# A fitted model's guesses for known or invented materials (not first-principles results)

formula & space group & functional & predicted E$_{g}$ [eV] \\
\hline
LiAg$_{7}$Au$_{8}$C$_{4}$Se$_{28}$ & P2/c, monoclinic & ML-HSEsol & 0.81 \\
ordered Cs$_{0.75}$K$_{0.25}$Br & Cmmm, orthorhombic & ML-hybrid DFT (HSE06) & 5.50 \\
ScZrRh2SbTe & P-4m2 & ML-hybrid DFT (HSE06) & 1.33 \\
Li$_{2}$Nb$_{3}$O$_{6}$H & P$\bar{6}$m2, hexagonal & ML-hybrid DFT (HSE06) & 2.16 \\
ordered K$_{1.5}$Cs$_{1.5}$As & R$\bar{3}$m, rhombohedral & ML-hybrid DFT (HSE06) & 0.83 \\
Ca6BiSb3O12 & P-1 & ML-hybrid DFT (HSE06) & 2.79 \\
Cs$_{2}$Ba$_{3}$Th$_{3}$Sb$_{11}$Au$_{9}$ & R3, rhombohedral & ML-hybrid DFT (HSE06) & 0.78 \\
ScRhCl$_{6}$ & C2, monoclinic & ML-hybrid DFT (HSE06) & 3.38 \\
Na$_{5}$Zr$_{2}$F$_{13}$ & C2/m, monoclinic & ML-GW (G₀W₀@r2SCAN) & 11.07 \\
GeC & P$\bar{6}$m2, hexagonal & ML-hybrid DFT (HSE06) & 1.80 \\
RbVW2O11 & C2 & ML-DD-r2SCANH with spin-orbit coupling & 4.52 \\
Be$_{2}$O$_{2}$BrCl & Pmm2, orthorhombic & ML-hybrid DFT (HSE06) & 3.63 \\
AgGa$_{4}$P$_{3}$Se$_{2}$ & P2, monoclinic & ML-hybrid DFT (HSE06) & 1.55 \\
Cu2SrMoO6 & C2/m & ML-GW (G₀W₀@r2SCAN) & 2.29 \\
CoNb4Te4 & Pbam & ML-hybrid DFT (HSE06) & 0.00 \\
BaGa$_{2}$Ti$_{2}$O$_{8}$ & C2/c, monoclinic & ML-G0W0 with spin-orbit coupling & 6.92 \\
In$_{3}$SnS$_{6}$ & P1, triclinic & ML-hybrid DFT (HSE06) & 0.64 \\
Ca$_{4}$SbAs$_{2}$ & I$\bar{4}$2d, tetragonal & ML-hybrid DFT (HSE06) & 0.00 \\
CaLuAlO4 & P-1 & an ML model of an optimally tuned hybrid & 7.02 \\
Sr$_{2}$MgCdAs$_{2}$Se & P2/m, monoclinic & ML-hybrid DFT (HSE06) & 1.76 \\
MgZn$_{2}$H$_{6}$ & Ibam, orthorhombic & ML-hybrid DFT (HSE06) & 4.31 \\
Rb$_{2}$Au$_{2}$ZrSe$_{4}$ & C222, orthorhombic & ML-hybrid DFT (HSE06) & 2.01 \\
Cu$_{2}$TiS$_{3}$ & C2/m, monoclinic & ML-hybrid DFT (HSE06) & 1.04 \\
BaSrZr2O6 & I-42m & ML-hybrid DFT (HSE06) & 5.03 \\